# Approximate values from a learned model for known or invented materials

Formula; Theory; Remark; Electron barrier [eV]
Au₃Cu/InAlAs₂(001) stack; ML-r²SCAN with HSE06 band edges; this method failed a lab check; 0.70
Ca5Si3 on AlGaN2(0001); ML-r²SCAN with HSE06 band edges; this method failed a lab check; 0.99
Nb₂Se₃/silicon(111) stack, with segregated As; ML-r²SCAN with HSE06 band edges; this method failed a lab check; 0.34
Ti₂Ga/AlGaSb₂(110) stack; ML-r²SCAN with HSE06 band edges; this method failed a lab check; 0.36
RhGa on CdZnTe2(110); ML-r²SCAN with HSE06 band edges; this method failed a lab check; 0.61
nickel disilicide/AlGaN₂(0001) stack; ML-r²SCAN with HSE06 band edges; this method failed a lab check; 1.35
NbIr/zinc oxide (0001) stack; ML-r²SCAN with HSE06 band edges; this method failed a lab check; -0.55
WNi₄/Ga₂AsSb(001) stack; ML-r²SCAN with HSE06 band edges; this method failed a lab check; 0.19